All results below come from a machine-learned surrogate that estimates what the named method would give; none is a calculation or measurement. Some random noise has been added.

Q: What is the ML-estimated HSE06 defect-pair binding energy for one La atom in place of a host Ca atom paired with the P-on-F substitution at nearest-neighbour distance in fluorite CaF2 (remark: all defects neutral)? A: about 4.2 eV.
For fluorite CeO2 with substitutional Ta on the Ce site sitting right next to the F-on-O substitution, the ML-estimated HSE06 complex binding energy (sum of the two neutral formation energies minus that of the neutral pair) is 0.4 eV.
Result for the Pd_i defect adjacent to the Sb_S substitutional defect in MoS2 (P63/mmc), ML-estimated HSE06 level, pair binding strength (energy by which the neutral pair lies below its separate neutral constituents): 1.20 eV.
Note on a single Ba atom replacing Al immediately neighbouring one Ca atom in place of a host Al atom in AlN: association energy (energy released on pairing, with all species neutral) with ML-estimated HSE06 is 0.0 eV.
